Machine-learning estimates, not calculations

Task: estimate the surrogate HSE06 result for the 1NN complex of an interstitial K atom with substitutional Ti on the Hf site in HfZrO4 (space group Pc) (an ordered alloy).
Answer: charge-neutral pair binding energy 2.33 eV

Task: estimate the estimated HSE06 result for the first-neighbour pair formed by the V_Zr defect and Sb at a site normally held by Zr in baddeleyite (ZrO2) (remark: shallow levels aren't counted).
Answer: 0/-3 thermodynamic level (from VBM) 1.81 eV

Task: estimate the ML-predicted HSE06 result for the +3 state of Y interstitial in TiO2 (space group P42/mnm) (rutile).
Answer: migration barrier 1.43 eV

Task: estimate the ML-estimated r2SCAN result for migration of interstitial Hf in YF3 (space group Pnma) (orthorhombic, charge +4).
Answer: diffusion barrier 2.3 eV

Task: estimate the ML-predicted HSE06 result for a gallium atom at an interstitial site beside a fluorine atom occupying an oxygen site in β-Ga2O3.
Answer: binding energy for E_F pinned at the host's own trapped hole's level -1.16 eV

Q: What does surrogate HSE06 give for oxygen replacing a nitrogen atom next to zirconium at an aluminum site in w-AlN?
A: The binding energy for E_F pinned at the valence band's top is -0.6 eV.

Task: estimate the ML-HSE06 result for an aluminum atom occupying an indium site next to a Ni_i interstitial in zinc-blende InP.
Answer: binding energy (positive if they attract) (Al_In(0) + Ni_i(0) → Al_In–Ni_i(0)) 0.13 eV

Task: estimate the ML-estimated HSE06 hybrid DFT result for a vanadium interstitial next to a missing O atom in theta-Al2O3 (space group C2/m).
Answer: E_bind for (V_O–vanadium_i) (q = -1) formed from V_O (q = 0) + vanadium_i (q = -1) (> 0 is attractive) 1.69 eV

Task: estimate the estimated HSE06 result for the Zr_Hf-Hf_i complex in monoclinic HfO2.
Answer: binding energy for Zr_Hf(0) + Hf_i(+2) → Zr_Hf–Hf_i(+2) 0.24 eV

Q: What does ML-HSE06 give for the V_C defect as a nearest neighbour of the Mo-on-C substitution in 4H-SiC (remark: shallow levels aren't counted)?
A: The ε(+2/+1) above the valence band maximum is 1.18 eV.

Task: estimate the ML-hybrid DFT (HSE06) result for a vacancy on the oxygen sublattice paired with the vanadium interstitial in bixbyite In2O3 (space group Ia-3).
Answer: Eb (V_O^+ + vanadium_i^+ + e⁻ → (V_O-vanadium_i)^+, > 0 is attractive) 0.7 eV

Task: estimate the ML-predicted r2SCAN result for the -1 state of As_int in ZrSiO4 (zircon-type).
Answer: migration energy 0.55 eV